ML-r2SCAN+rVV10 with HSE06 band edges predicts that Im-3m Fe(110) on P-3m1 La2O2S(0001), fit 2 (remark: this method failed a lab check) has a p-type barrier height of 3.05 eV.

ML-r2SCAN+rVV10 shifted to the HSE06 gap predicts that ZnReSi11H12Cl8 (P1) has a direct optical absorption coefficient α at λ = 589 nm of 0.0 per μm.

ML-r2SCAN meta-GGA predicts that TaRh5Al4 (P4/mmm) has a density of 9.8 g/cm³.

ML-r2SCAN meta-GGA predicts that YIn2Zn2 (I4/mmm) has a solar absorptance αs (opaque) of 38.0 %.